Predictions of a model fitted to DFT for real and hypothetical materials:

[ML-HSE06] K3SbO (P1): predicted electronic band gap = 1.62 eV
[ML-HSE06 + spin-orbit coupling] In0.3125Al0.125Ga0.5625P0.6875Sb0.3125/Ga0.1875Al0.8125As interface, strained to GaAs (001) (remark: this method failed a lab check): valence band discontinuity ΔEv (positive if higher in In0.3125Al0.125Ga0.5625P0.6875Sb0.3125) = 0.72 eV
[ML-r²SCAN+U and HSE06] Na3CuCO7P (P21/m): ε(0) = 6.14
[ML-r²SCAN+rVV10] monolayer BiOI on IrO2(110): unrelaxed interfacial cleavage energy = 0.72 J m-2
[ML-r²SCAN+D3] amorphous Si23Se57S20 (remark: a learned potential made the glass): ΔEf = -0.31 eV per atom
[ML-r²SCAN+rVV10] K(110) on MgF2(110) (rutile structure) (remark: this method failed a lab check): separation work = 0.44 J m-2
[ML-r2SCAN] a-Si0.64Mg0.36O0.93N0.48 (remark: a learned potential made the glass): ΔEf = -2.23 eV per atom
[ML-r2SCAN] potassium lithium arsenide (KLi2As) (Pmmn), neutral V_Li center, lithium chemical potential at its upper limit: E_form = 1.73 eV